Predictions of a model fitted to DFT for materials that may not exist (not simulated directly):

With ML-r²SCAN+rVV10, we obtain for trigonal Ti<sub>6</sub>O(0001) covered by cubic CoSi<sub>2</sub>(111) (remark: this method failed a lab check) a separation work of 4.50 J m⁻².